MoKSbO$_{6}$ in No. 46 was studied in ML-r²SCAN, where its hole DOS mass m$_{dh}$ equals 6 m_0.

V$_{2}$NiCs$_{4}$S$_{8}$ in No. 2 was studied in ML-r2SCAN+rVV10, where its electron DOS effective mass equals 7 m_0.

Within ML-r2SCAN+rVV10 with HSE06 band edges, a N-on-Te substitution (NTe) in MgCu$_{2}$GeTe$_{2}$Se$_{2}$ in No. 42 (in the growth that favours it most) (remark: further charges may be stable) is found to have a ΔE$_{f}$(q = 0) with the Fermi energy at the VBM of 2.7 eV.

Within ML-r²SCAN, CuPdZn2 in Pmmn is found to have a reflectance at the local minimum of the reflection spectrum of 35 %.